A fitted model's guesses.

compound	space group	case	theory	remark	ionization potential [eV]
BeSb₂Pb₂O₈(101̄0) slab	No. 152	from the bulk band edges	ML-DFT-r2SCAN	-	6.42
SiSn₈Ge₇O₂₄(0001) slab	No. 148	from the bulk band edges	ML-DFT-HSE06	-	5.48
Li₁₈CdNi₂O₁₂(101) slab	No. 2	from the bulk band edges	ML-DFT-HSE06	-	4.23
Na₅TcPoH₁₀(112̄0) slab	No. 148	from the bulk band edges	ML-DFT-HSE06	-	4.07
Ca2GeS4	Pnma	(101) surface, from the bulk band edges	ML-r2SCAN+rVV10	-	6.16
Zn3S2O9	P21/m	(010) surface, from the bulk band edges	ML-DFT-r2SCAN	-	7.80
TiBe₆C₄N₆O₇(100) slab	No. 62	from the bulk band edges	ML-r2SCAN+rVV10	-	6.62
Cs₂GeS₃(111̄) slab	No. 12	from the bulk band edges	ML-DFT-HSE06	-	5.08
La₃FeAl₂O₉(101̄0) slab	No. 165	from the bulk band edges	ML-DFT-HSE06	-	5.63
RbNH₂SO₃(100) slab	No. 61	from the bulk band edges	ML-DFT-r2SCAN	-	6.61
Zn2V2O7	C2/m	(11-1) surface, from the bulk band edges	ML-DFT-HSE06	-	8.76
Li₃PaO₄(103) slab	No. 139	from the bulk band edges	ML-DFT-HSE06	-	5.86
barium yttrium tantalate (Ba₂YTaO₆)	No. 225	(100) facet, from the bulk band edges	ML-DFT-HSE06	-	5.43
tricadmium silicate (Cd₃SiO₅)	No. 129	(102) facet, from the bulk band edges	ML-r2SCAN+rVV10	-	6.26
ScYTe₃(112) slab	No. 62	from the bulk band edges	ML-DFT-HSE06	-	5.26
CsK2Sc(PO4)2	P-3m1	(01-11) surface, from the bulk band edges	ML-DFT-HSE06	-	6.34
CuGaGeSiAs₄(100) slab	No. 82	from the bulk band edges	ML-DFT-HSE06	-	5.01
YAuO3	Pbcm	(110) surface, from the bulk band edges	ML-DFT-HSE06	-	6.55
AlNbO₃(021) slab	No. 31	from the bulk band edges	ML-DFT-HSE06	-	5.35
Ba₂AsAlS₅(130) slab	No. 36	from the bulk band edges	ML-r2SCAN+rVV10	-	4.87
strontium disilicide (SrSi₂)	No. 62	(011) facet, from the bulk band edges	ML-DFT-HSE06	-	3.59
bismuth telluride (Bi₂Te₃)	No. 166	(0001) facet, from the bulk band edges	ML-r2SCAN+rVV10	-	5.25
CaGe₇N₁₀(103̄) slab	No. 7	from the bulk band edges	ML-DFT-HSE06	-	6.56
Ho2Mg(SO4)2(TeO3)2	P-1	(1-12) surface, from the bulk band edges	ML-DFT-r2SCAN	4f levels left out	7.64